{"formula": "AlSn2BiSb2O12", "sg": "I4/mmm", "case": "at 300 K", "xc": "ML-r2SCAN+U", "tunnelling percent of conductivity": 8.4}
{"formula": "Cs2CdO4", "sg": "I41/a", "case": "at 300 K", "xc": "ML-DFT-r2SCAN", "tunnelling percent of conductivity": 17.7}
{"formula": "ordered In0.5Al0.5S", "sg": "P-6m2, hexagonal", "case": "T/K = 300", "xc": "ML-r2SCAN+rVV10", "tunnelling percent of conductivity": 0.8}
{"formula": "Fe2(AsO4)Cl", "sg": "P21/m, monoclinic", "case": "T/K = 300", "xc": "ML-DFT-r2SCAN", "tunnelling percent of conductivity": 12.0}
{"formula": "Rb2CaTaFeO6", "sg": "P21/c, monoclinic", "case": "T/K = 300", "xc": "ML-r2SCAN+U", "tunnelling percent of conductivity": 20.8}
{"formula": "LuWO4Cl", "sg": "C2/m, monoclinic", "case": "T/K = 300", "xc": "ML-DFT-r2SCAN", "tunnelling percent of conductivity": 13.8}
{"formula": "Al2BO5", "sg": "C2/c, monoclinic", "case": "T/K = 300", "xc": "ML-r2SCAN+U", "tunnelling percent of conductivity": 4.0}
{"formula": "LaAl2GaO6", "sg": "P1, triclinic", "case": "T/K = 300", "xc": "ML-DFT-r2SCAN", "tunnelling percent of conductivity": 12.6}
{"formula": "Ga2GeO4", "sg": "Ama2, orthorhombic", "case": "T/K = 300", "xc": "ML-DFT-r2SCAN", "tunnelling percent of conductivity": 6.3}
{"formula": "nickel molybdate", "sg": "C2/m, monoclinic", "case": "T/K = 300", "xc": "ML-r2SCAN+U", "tunnelling percent of conductivity": 7.2}
{"formula": "MgAl2Te4", "sg": "Fd-3m, cubic", "case": "T/K = 300", "xc": "ML-DFT-r2SCAN", "tunnelling percent of conductivity": 5.6}
{"formula": "La2MnCu3SiPdO10", "sg": "P21/c", "case": "at 300 K", "xc": "ML-DFT-r2SCAN", "tunnelling percent of conductivity": 27.3}
{"formula": "nickel fluoride", "sg": "Pnma, orthorhombic", "case": "T/K = 300", "xc": "ML-DFT-r2SCAN", "tunnelling percent of conductivity": 3.2}
{"formula": "EuEr6Pb2S12", "sg": "Pnma, orthorhombic", "case": "T/K = 300", "xc": "ML-r2SCAN+rVV10", "tunnelling percent of conductivity": 24.3}
{"formula": "praseodymium indate", "sg": "R3c, rhombohedral", "case": "T/K = 300", "xc": "ML-DFT-r2SCAN", "tunnelling percent of conductivity": 6.4}
{"formula": "B2GeO4", "sg": "Ama2, orthorhombic", "case": "T/K = 300", "xc": "ML-DFT-r2SCAN", "tunnelling percent of conductivity": 2.3}
{"formula": "OsSe2Br2", "sg": "C2/m, monoclinic", "case": "T/K = 300", "xc": "ML-r2SCAN+rVV10", "tunnelling percent of conductivity": 1.7}
{"formula": "La2OTe2", "sg": "Immm, orthorhombic", "case": "T/K = 300", "xc": "ML-r2SCAN+rVV10", "tunnelling percent of conductivity": 3.5}
{"formula": "Cs4GeO4", "sg": "R3m, rhombohedral", "case": "T/K = 300", "xc": "ML-r2SCAN+U", "tunnelling percent of conductivity": 35.7}
{"formula": "CaTiF5", "sg": "C2/c, monoclinic", "case": "T/K = 300", "xc": "ML-r2SCAN+U", "tunnelling percent of conductivity": 30.3}
{"formula": "SrLaAgS2Se", "sg": "Cmcm", "case": "at 300 K", "xc": "ML-r2SCAN+rVV10", "tunnelling percent of conductivity": 9.8}
{"formula": "SrVHO2", "sg": "P4/mmm, tetragonal", "case": "T/K = 300", "xc": "ML-DFT-r2SCAN", "tunnelling percent of conductivity": 2.1}
{"formula": "Cs2HgGeTe4", "sg": "Fddd, orthorhombic", "case": "T/K = 300", "xc": "ML-r2SCAN+rVV10", "tunnelling percent of conductivity": 29.7}
{"formula": "Sr3Zn3Ru2O12", "sg": "P1", "case": "at 300 K", "xc": "ML-DFT-r2SCAN", "tunnelling percent of conductivity": 25.7}